Surrogate-model predictions (not calculations).

We ran ML-r2SCAN on LiLa2TaO6 (C2/c) and found that its highest polar LO phonon frequency is 746 cm⁻¹.
We ran ML-r2SCAN on Ba4CaSn5O15 (P4/mmm) and found that its highest polar LO phonon frequency is 746 cm⁻¹.